Estimated by a model fitted to DFT

With surrogate r2SCAN+rVV10, we obtain for P6/mmm NbB2(0001) on Fm-3m Co(110) a work of interfacial separation of 4.68 J m-2.